However they are worded, all statements below give machine-learned estimates of the named method's results, not calculations or measurements. Some random noise has been added.

If you need the relaxed adhesion energy (work per area to split the interface, minimized over which surface keeps the impurity) for NiAl(110) deposited over 2.4 atoms/nm² of F on YF<sub>3</sub>(010) (remark: not checked against measurements), ML-r2SCAN meta-GGA gives 0.48 J m-2.
The ML-r2SCAN meta-GGA number for the relaxed work of adhesion of NiSi<sub>2</sub>(110) covered first with C at a dose of 1.1e15 cm^-2 and then with Ga(010) (remark: not checked against measurements) is 0.92 J m-2.
Based on ML-r2SCAN meta-GGA, the separation energy per unit area (after relaxation, impurity kept on the side that minimizes the energy) for an interface holding B at a dose of 1.3e15 cm^-2 between Au(111) and SrMoO<sub>4</sub>(001) (remark: not checked against measurements) is estimated at 0.61 J m-2.
Question: For CuPd(110)/IrO<sub>2</sub>(100) with Zr impurities at 5.9e14 cm⁻² between film and substrate (remark: not checked against measurements), what is the work of adhesion (energy per area to part the interface into relaxed surfaces, leaving the impurity where the energy is lower) in ML-r2SCAN meta-GGA? Answer: 1.1 J m-2.
Density functional theory with ML-r2SCAN meta-GGA puts the work of separation (relaxed, with the impurity staying on whichever surface gives the lower energy) for the Rh(001)/polar orthorhombic hafnia-structured ZrO<sub>2</sub>(100) interface with H at a coverage of 0.92 ML (remark: not checked against measurements) at about 0.4 J m-2.
Checked the ML-r²SCAN+rVV10 relaxed work of separation (impurity left on the energetically preferred surface) for a film of Ag(111) on Mo-ended Mo<sub>3</sub>Si(001) with 2.8e14 Zr atoms per square centimetre at the interface (remark: this method has passed no lab check, and failed one on pairs that react) and got 2.4 J m-2.
ML-r²SCAN+rVV10 relaxed separation work for Cu(001)/VSi-ended V<sub>3</sub>Si(001) with 5.7e14 atoms/cm² of H between film and substrate (remark: this method has passed no lab check, and failed one on pairs that react): 2.9 J m-2.
The entry for the Be(0001)/KBr(110) interface after the addition of 7.7e14 atoms/cm² of O (remark: not checked against measurements) records the ML-r2SCAN meta-GGA relaxed separation energy per unit area as 0.21 J m-2.
Property: relaxed work of separation (impurity left on the energetically preferred surface); system: Pb(111) on Hf-ended HfB<sub>2</sub>(0001) with Ti at a dose of 6.5e14 cm^-2 where the two meet (remark: this method has passed no lab check, and failed one on pairs that react); ML-r²SCAN+rVV10 value: 2.90 J m-2.
We report the ML-r²SCAN+rVV10 work of separation after relaxation for Sb(0001) on TiSi(210) with 5.5 H atoms per square nanometre between them (remark: this method has passed no lab check, and failed one on pairs that react) as 0.9 J m-2.
Method: ML-r²SCAN+rVV10; property: relaxed work of adhesion; structure: Bi(0001) in contact with GaN(10-10) across an interface containing 6.1 atoms/nm² of S (remark: this method failed its lab check); value: about 0.7 J m-2.
Turning to Cu(001)/rock salt-structured TaN(001) with Mn at 1/2 monolayer coverage between film and substrate (remark: not checked against measurements), the ML-r2SCAN meta-GGA work of separation after relaxation amounts to 3.26 J m-2.
Modelling a layer of RuAl(110) on a substrate of CaF<sub>2</sub>(110) with 9.6e14 atoms/cm² of C sandwiched between them (remark: this method failed a lab check: a work of adhesion's change between two substrates) with ML-r²SCAN+rVV10, one finds that the film-substrate work of separation (including relaxation, with the impurity remaining on the surface where it is more stable) is about 0.40 J m-2.
If you need the relaxed separation energy per unit area for the Cr(110)/Ta-ended tungsten carbide-structured TaN(10-12) interface with B at an areal density of 8.8 nm^-2 (remark: this method has passed no lab check, and failed one on pairs that react), ML-r²SCAN+rVV10 gives about 4.8 J m-2.
Based on ML-r2SCAN meta-GGA, the work of separation after relaxation for Mg(0001) in contact with W-ended W<sub>2</sub>B(001) across an interface containing 8.1e14 atoms/cm² of H (remark: not checked against measurements) is estimated at about 2.1 J m-2.
